Estimated by a model fitted to DFT

crystal & theory & remark & ideal work of separation [J/m²] \\
\hline
Immm Ti3B4(001) on P-3m1 CaI2(0001) & estimated r2SCAN+rVV10 & this method failed a lab check: work of separation & 0.3 \\
potassium magnesium fluoride (100) [Pm$\bar{3}$m] on top of AlGaAs$_{2}$ (100) [P$\bar{4}$m2] [zincblende (110)] & estimated r2SCAN+rVV10 & - & 0.45 \\
AuZn (110) [Pm$\bar{3}$m] on top of Ca$_{4}$As$_{2}$O (101) [I4/mmm] & estimated r2SCAN+rVV10 & this method failed a lab check: work of separation & 1.4 \\
HoHg (100) [Pm$\bar{3}$m] on top of CuAu (001) [P4/mmm] & estimated r2SCAN+rVV10 & - & 3.49 \\
gadolinium niobate (110) [C2/c] on top of calcium cyanamide (11$\bar{2}$0) [R$\bar{3}$m] & estimated r2SCAN+rVV10 & - & 1.2 \\
F-43m AlP(110) on Pnma Ca3SiO(100) & estimated r2SCAN+rVV10 & - & 1.17 \\
R-3m NaScO2(10-14) on P63/mmc BN(0001) & estimated r2SCAN+rVV10 & - & 0.34 \\
R3m GeTe(11-20) on Pnma GdAlO3(100) & estimated r2SCAN+rVV10 & - & 0.49 \\